Calculated results with some random noise added

{"compound": "ordered ferroelectric Hf0.5Zr0.5O2", "space_group": "#7", "system": "diffusion of interstitial Ga, q = +3", "method": "approximate HSE06", "migration energy (E_m) parallel to [1 0 0] [eV]": 2.47}